Surrogate-model predictions

compound, symmetry, case, method, migration barrier [eV]
3C-SiC, No. 216, "vacancy-mediated Zr diffusion on the C sublattice, net charge +4", surrogate DFT-r2SCAN, 5.72